Estimates for ideal, clean interfaces

## Ce(111) on LaScO3(100) (orthorhombic perovskite structure)
estimated r2SCAN+rVV10 results
remark: this method failed a lab check: a work of adhesion's change between two substrates
reversible work per unit area to separate the interface into two free surfaces: 1.7 J/m²

## hexagonal niobium diselenide (0001)/orthorhombic RbO(011)
estimated r2SCAN+rVV10 results
remark: this method failed a lab check: work of separation
work per unit area to separate the interface into two free surfaces: 0.5 J/m²

## cubic ruthenium aluminide (100)/orthorhombic ruthenium diantimonide (110)
estimated r2SCAN+rVV10 results
remark: this method failed a lab check: work of separation
work per unit area to separate the interface into two free surfaces: 3.7 J/m²

## I4/mmm MoSi2(101) on Fm-3m SrS(100)
estimated r2SCAN+rVV10 results
remark: this method failed a lab check: work of separation
work per unit area to separate the interface into two free surfaces: 0.9 J/m²

## cubic PtAl(111)/trigonal silicon ditelluride (10-10)
estimated r2SCAN+rVV10 results
work per unit area to separate the interface into two free surfaces: 2 J/m²

## R-3m LaCuO2(01-12) on F-43m TiPtGe(110)
estimated r2SCAN+rVV10 results
work per unit area to separate the interface into two free surfaces: 1.7 J/m²

## oP10-CrB4(100)/orthorhombic platinum silicide (011)
estimated r2SCAN+rVV10 results
work per unit area to separate the interface into two free surfaces: 4.1 J/m²

## Fm-3m Pb(110) on Cmce Ga(100)
estimated r2SCAN+rVV10 results
work per unit area to separate the interface into two free surfaces: 1 J/m²

## hexagonal Ti2AlC(0001)/cubic lutetium monosulfide (100)
estimated r2SCAN+rVV10 results
work per unit area to separate the interface into two free surfaces: 2.4 J/m²

## hexagonal ZrNi3(0001)/monoclinic tantalum diantimonide (001)
estimated r2SCAN+rVV10 results
work per unit area to separate the interface into two free surfaces: 3.4 J/m²

## bcc niobium(100)/hcp osmium(10-10)
estimated r2SCAN+rVV10 results
work per unit area to separate the interface into two free surfaces: 5.6 J/m²

## Pm-3m MgPd(100) on I4/mmm In(110)
estimated r2SCAN+rVV10 results
work per unit area to separate the interface into two free surfaces: 2.5 J/m²

## rhombohedral strontium cyanamide (01-12)/pyrochlore lanthanum zirconate (110)
estimated r2SCAN+rVV10 results
work per unit area to separate the interface into two free surfaces: 0.9 J/m²

## ruthenium(0001)/Si-terminated ruthenium monosilicide (111) interface
estimated r2SCAN+rVV10 results
remark: this method has passed no lab check, and failed one on pairs that react
reversible work per unit area to separate the interface into two free surfaces: 4.6 J/m²

## Ruddlesden-Popper Ba2ZrS4(001)/cubic rubidium fluoride (100)
estimated r2SCAN+rVV10 results
work per unit area to separate the interface into two free surfaces: 0.4 J/m²

## NaTl-type LiGa(110)/cubic barium zirconate (110)
estimated r2SCAN+rVV10 results
remark: this method failed a lab check: work of separation
work per unit area to separate the interface into two free surfaces: 1.4 J/m²

## tetragonal iron palladium (101)/tetragonal lanthanum copper oxyselenide (100)
estimated r2SCAN+rVV10 results
remark: this method failed a lab check: work of separation
work per unit area to separate the interface into two free surfaces: 1.5 J/m²

## fcc gold(110)/cubic potassium chloride (100)
estimated r2SCAN+rVV10 results
remark: this method failed a lab check: work of separation
work per unit area to separate the interface into two free surfaces: 0.4 J/m²

## I41/amd LuVO4(100) on I41/amd TbVO4(100)
estimated r2SCAN+rVV10 results
work per unit area to separate the interface into two free surfaces: 1.7 J/m²

## I4/mmm In(110) on P63mc GaN(0001)B
estimated r2SCAN+rVV10 results
remark: this method failed a lab check: work of separation
work per unit area to separate the interface into two free surfaces: 2.2 J/m²

## Fm-3m ScSb(100) on Pm-3m Ni3Ge(111)
estimated r2SCAN+rVV10 results
work per unit area to separate the interface into two free surfaces: 2.2 J/m²

## tantalum nitride (10-11) (P-62m)/face-centered cubic silver(111)
estimated r2SCAN+rVV10 results
work per unit area to separate the interface into two free surfaces: 1.9 J/m²

## Mg(0001) on N-ended Ti3AlN(111) (antiperovskite structure)
estimated r2SCAN+rVV10 results
remark: this method has passed no lab check, and failed one on pairs that react
reversible work per unit area to separate the interface into two free surfaces: 1.9 J/m²

## iridium(001)/Ta-terminated tungsten carbide-type tantalum nitride (10−11) interface
estimated r2SCAN+rVV10 results
remark: this method has passed no lab check, and failed one on pairs that react
reversible work per unit area to separate the interface into two free surfaces: 5.9 J/m²